Estimated by a model fitted to DFT

[ML-r2SCAN+rVV10] antifluorite Rh2P(111) on top of tetragonal FePd(101): work per unit area to separate the interface into two free surfaces = 2.93 J m⁻²
[ML-r2SCAN+rVV10] cubic PtAl(111) on top of cubic PtSn2(111): work per unit area to separate the interface into two free surfaces = 2.32 J m⁻²
[ML-r2SCAN+rVV10] Ta(110)/Sr-terminated SrMoO3(001) (cubic perovskite structure) stack (remark: this method has passed no lab check, and failed one on pairs that react): reversible work per unit area to separate the interface into two free surfaces = 1.74 J m⁻²
[ML-r2SCAN+rVV10] tetragonal HfSiS(001) on top of orthorhombic TiSi(210): work per unit area to separate the interface into two free surfaces = 1.04 J m⁻²
[ML-r2SCAN+rVV10] cubic PbSe(110) on top of rhombohedral RbNdSe2(10-14): work per unit area to separate the interface into two free surfaces = 0.49 J m⁻²
[ML-r2SCAN+rVV10] Ti(0001)/NaF(001) (rock salt structure) stack (remark: this method failed a lab check: a work of adhesion's change between two substrates): reversible work per unit area to separate the interface into two free surfaces = 0.62 J m⁻²
[ML-r2SCAN+rVV10] P42/mnm CrO2(101) on P63/mmc WS2(0001) (remark: this method failed a lab check: work of separation): work per unit area to separate the interface into two free surfaces = 0.47 J m⁻²
[ML-r2SCAN+rVV10] Pm-3m MgPd(111) on R-3c Ni3C(01-12): work per unit area to separate the interface into two free surfaces = 3.14 J m⁻²
[ML-r2SCAN+rVV10] Al(001)/LiCl(110) (rock salt structure) stack (remark: this method failed a lab check: a work of adhesion's change between two substrates): reversible work per unit area to separate the interface into two free surfaces = 0.26 J m⁻²
[ML-r2SCAN+rVV10] hexagonal PtSn(10-11) on top of tetragonal MoSi2(101): work per unit area to separate the interface into two free surfaces = 2.73 J m⁻²
[ML-r2SCAN+rVV10] Fm-3m CoSi2(111) on I41/a CaWO4(112) (remark: this method failed a lab check: work of separation): work per unit area to separate the interface into two free surfaces = 0.77 J m⁻²
[ML-r2SCAN+rVV10] Pm-3m YAg(111) on Pm-3m ErMg(100): work per unit area to separate the interface into two free surfaces = 2.23 J m⁻²
[ML-r2SCAN+rVV10] tetragonal TaO2(100) on top of rhombohedral NiS(02-21): work per unit area to separate the interface into two free surfaces = 1.12 J m⁻²
[ML-r2SCAN+rVV10] cubic InSb(100) on top of tetragonal MgF2(100): work per unit area to separate the interface into two free surfaces = 0.34 J m⁻²
[ML-r2SCAN+rVV10] monoclinic Ni3Sn4(100) on top of orthorhombic Bi2GeO5(100) (remark: this method failed a lab check: work of separation): work per unit area to separate the interface into two free surfaces = 1.26 J m⁻²
[ML-r2SCAN+rVV10] hexagonal Ru(10-11) on top of monoclinic HfSe3(10-1) (remark: this method failed a lab check: work of separation): work per unit area to separate the interface into two free surfaces = 2.43 J m⁻²
[ML-r2SCAN+rVV10] L12 ThRh3(110) on top of cubic MgRh2O4(111) (remark: this method failed a lab check: work of separation): work per unit area to separate the interface into two free surfaces = 3.5 J m⁻²
[ML-r2SCAN+rVV10] orthorhombic Ta5B6(010) on top of cubic YB6(110): work per unit area to separate the interface into two free surfaces = 3.81 J m⁻²
[ML-r2SCAN+rVV10] Cu3Au(111)/TiO2-terminated SrTiO3(001) (cubic perovskite structure) stack (remark: this method failed a lab check: a work of adhesion's change between two substrates): reversible work per unit area to separate the interface into two free surfaces = 1.11 J m⁻²
[ML-r2SCAN+rVV10] hexagonal TaB2(10-11) on top of hexagonal HfB2(10-11): work per unit area to separate the interface into two free surfaces = 5.65 J m⁻²
[ML-r2SCAN+rVV10] cubic FeNi3(111) on top of fcc Au(111): work per unit area to separate the interface into two free surfaces = 3.16 J m⁻²
[ML-r2SCAN+rVV10] hcp Lu(0001) on top of trigonal MgBr2(0001) (remark: this method failed a lab check: work of separation): work per unit area to separate the interface into two free surfaces = 0.38 J m⁻²
[ML-r2SCAN+rVV10] orthorhombic perovskite SrRuO3(010) on top of tetragonal MgAs4(100) (remark: this method failed a lab check: work of separation): work per unit area to separate the interface into two free surfaces = 1.45 J m⁻²
[ML-r2SCAN+rVV10] cubic Na2S(111) on top of hexagonal Sc2O2S(0001): work per unit area to separate the interface into two free surfaces = 0.32 J m⁻²